Estimated by a model fitted to DFT

Crystal	Theory	Remark	Result
Hf₂Te(001) (C2/m) on top of NbRh₃(100) (Pm-3m)	ML-r²SCAN+rVV10	-	ideal work of separation (W_sep) 2.69 J m⁻²
Cu₃Al(021) (Pmmn) on top of CaSe(100) (Fm-3m)	ML-r²SCAN+rVV10	this method failed a lab check: work of separation	ideal work of separation (W_sep) 1.09 J m⁻²
Ir₃Si(110) (I4/mcm) on top of BaO₂(001) (I4/mmm)	ML-r²SCAN+rVV10	this method failed a lab check: work of separation	ideal work of separation (W_sep) 2.31 J m⁻²
Pb(111) (Fm-3m) on top of YSi₂(101) (I4₁/amd)	ML-r²SCAN+rVV10	-	ideal work of separation (W_sep) 1.35 J m⁻²
TaIr₃(110) (Pm-3m) on top of BaCu₂O₂(001) (I4₁/amd)	ML-r²SCAN+rVV10	this method failed a lab check: work of separation	ideal work of separation (W_sep) 2.82 J m⁻²
HfIr₃(111) (Pm-3m) on top of VTc(111) (Pm-3m)	ML-r²SCAN+rVV10	-	ideal work of separation (W_sep) 4.89 J m⁻²
Cu₃VSe₄(100) (P-43m) on top of InF₃(10-14) (R-3c)	ML-r²SCAN+rVV10	-	ideal work of separation (W_sep) 0.54 J m⁻²
ZrB₂(0001) (P6/mmm) on top of Ti₃SiC₂(0001) (P6₃/mmc)	ML-r²SCAN+rVV10	-	ideal work of separation (W_sep) 8.65 J m⁻²
B₆As(10-11) (R-3m) on top of ZnSnSb₂(110) (I-42d)	ML-r²SCAN+rVV10	-	ideal work of separation (W_sep) 2.31 J m⁻²
wurtzite-type AlN(10−10) covered by Rh(111)	ML-r²SCAN+rVV10	this method failed its lab check	separation work 2.85 J m⁻²
PtSn(10-10) (P6₃/mmc) on top of AgAlSe₂(110) (I-42d)	ML-r²SCAN+rVV10	this method failed a lab check: work of separation	ideal work of separation (W_sep) 1.18 J m⁻²
Er(0001) (P6₃/mmc) on top of HoNiSb(110) (F-43m)	ML-r²SCAN+rVV10	this method failed a lab check: work of separation	ideal work of separation (W_sep) 2.47 J m⁻²